At the ML-r2SCAN+U level, NaFe5(PO4)6 [R3] shows an electron DOS effective mass of 10.8 mₑ.

According to ML-r2SCAN, cubic B7BrCu3O13 boracite has an electron DOS effective mass of 20.5 mₑ.

According to ML-r2SCAN+U, BaCoMo2O8 [P-1, #2] has an electron DOS effective mass of 6.8 mₑ.

At the ML-r2SCAN+U level, Zn2NiMoO6 [Fm-3m] shows an electron DOS effective mass of 2.9 mₑ.

At the ML-r2SCAN+rVV10 level, AuBaGeRbS4 [C2, #5] shows an electron DOS effective mass of 0.67 mₑ.

According to ML-r2SCAN+rVV10, Br2Cs2F2Pt [Pmm2, #25] has an electron DOS effective mass of 1.71 mₑ.

At the ML-r2SCAN+rVV10 level, Bi5Br4O9SY [Cc, #9] shows an electron DOS effective mass of 1.51 mₑ.

According to ML-r2SCAN+rVV10, CrIO6Rb [P21/c, #14] has an electron DOS effective mass of 9.9 mₑ.

At the ML-r2SCAN level, CaCoN2Sr [C2/m, #12] shows an electron DOS effective mass of 3.3 mₑ.

According to ML-r2SCAN, AgCs2F6Lu [Fm-3m, #225] has an electron DOS effective mass of 0.53 mₑ.

According to ML-r2SCAN, Ca4CoO6 [P-31m] has an electron DOS effective mass of 9.0 mₑ.

At the ML-r2SCAN+rVV10 level, C12H14CoN4O5Se2 [P-1, #2] shows an electron DOS effective mass of 7.0 mₑ.

According to ML-r2SCAN+U, CsCoF6 [P-1] has an electron DOS effective mass of 18.9 mₑ.

At the ML-r2SCAN level, CsK2AgO2 [Pnnm] shows an electron DOS effective mass of 1.16 mₑ.

According to ML-r2SCAN, AsGaInPSZn [Cm, #8] has an electron DOS effective mass of 0.113 mₑ.

According to ML-r2SCAN+U, Fe2NaO6Te [R3, #146] has an electron DOS effective mass of 4.1 mₑ.

According to ML-r2SCAN+rVV10, S2Sc2Te [Immm, #71] has an electron DOS effective mass of 1.32 mₑ.

According to ML-r2SCAN+rVV10, Ag2Cs2S4Th [C2/m, #12] has an electron DOS effective mass of 0.87 mₑ.

According to ML-r2SCAN+U, Li2CoAlO4 [C2/m] has an electron DOS effective mass of 4.5 mₑ.

At the ML-r2SCAN level, Cs2Gd4Li4S9 [C2/m, #12] shows an electron DOS effective mass of 1.24 mₑ.

At the ML-r2SCAN+U level, Cr2FeO8Sr [C2/m, #12] shows an electron DOS effective mass of 2.58 mₑ.

At the ML-r2SCAN level, MgO5SiSn [Cc, #9] shows an electron DOS effective mass of 0.42 mₑ.

At the ML-r2SCAN+rVV10 level, Cs2Li2TeSe [P4mm] shows an electron DOS effective mass of 0.41 mₑ.

According to ML-r2SCAN, CdGa2O6Sn [C2/c, #15] has an electron DOS effective mass of 0.256 mₑ.